Estimates for ideal, clean interfaces

## Mg(10$\bar{1}$0) deposited on FePt(101)
estimated r²SCAN+rVV10 results
work of separation: 2.7 J/m^2

## Cr$_{5}$B$_{3}$(112) deposited on Ba$_{2}$PbO$_{4}$(112)
estimated r²SCAN+rVV10 results
remark: this method failed a lab check: work of separation
work of separation: 3.5 J/m^2

## LiPd(0001) deposited on Bi$_{2}$Ru$_{2}$O$_{7}$(111)
estimated r²SCAN+rVV10 results
work of separation: 3.7 J/m^2

## ZrSiS(001) deposited on MgTe$_{2}$(100)
estimated r²SCAN+rVV10 results
remark: this method failed a lab check: work of separation
work of separation: 0.3 J/m^2

## Pd(001)/B-ended aluminium diboride-structured NbB$_{2}$(0001) stack
estimated r²SCAN+rVV10 results
remark: this method has passed no lab check, and failed one on pairs that react
work of separation: 4.3 J/m^2

## NaBiO$_{3}$(0001) deposited on cubic ZnS(110)
estimated r²SCAN+rVV10 results
work of separation: 0.3 J/m^2

## BaCl$_{2}$(100) deposited on CsPbF$_{3}$(100)
estimated r²SCAN+rVV10 results
work of separation: 0.4 J/m^2

## LaZn(110) deposited on PrPt$_{2}$(111)
estimated r²SCAN+rVV10 results
work of separation: 2.7 J/m^2